Estimates for ideal, clean interfaces

Compound, Theory, Remark, Work of separation [J/m²]
Al(001) on LiAlO2(100) (γ-LiAlO2 structure), ML-r²SCAN+rVV10, this method failed a lab check: a work of adhesion's change between two substrates, 0.4
Pca21 HfO2(110) on R-3m B(01-12), ML-r²SCAN+rVV10, -, 2.7
hexagonal MoP(0001) on top of hexagonal Ho(10-11), ML-r²SCAN+rVV10, -, 3.9
Cmce KO(111) on Pmc21 AlInN2(010) [wurtzite (10-10)], ML-r²SCAN+rVV10, -, 0.6
α-Al(111) on top of hexagonal NbAu2(10-11), ML-r²SCAN+rVV10, -, 3
Sr(111) on PdSi(011) (MnP structure), ML-r²SCAN+rVV10, "this method has passed no lab check, and failed one on pairs that react", 2.3
hexagonal WN(0001) on top of cubic AlSb(111)A, ML-r²SCAN+rVV10, this method failed a lab check: work of separation, 3.1
Immm Ti3B4(001) on Pm-3m ThRh3(100), ML-r²SCAN+rVV10, -, 5.4
P-31c Ti3O(0001) on P-3m1 NiTe2(0001), ML-r²SCAN+rVV10, -, 2.8
cubic BaZrO3(100) on top of cubic ZnTe(110), ML-r²SCAN+rVV10, -, 0.5
cubic InAs(110) on top of tetragonal CdZnTe2(112) [zincblende (110)], ML-r²SCAN+rVV10, -, 1.1
monoclinic Pd5B2(100) on top of cubic RhSi(111), ML-r²SCAN+rVV10, -, 3.1